Approximate values from a learned model for possibly hypothetical materials (not first-principles results)

At the ML-r²SCAN+rVV10 level, Ir(001) in contact with Si-terminated W₅Si₃(110) (remark: this method failed a lab check) shows a W_sep of 5.02 J m⁻². At the ML-r²SCAN+rVV10 level, Cr(110) in contact with Pt-terminated PtCoO₂(0001) (remark: this method failed a lab check) shows a W_sep of 5.97 J m⁻².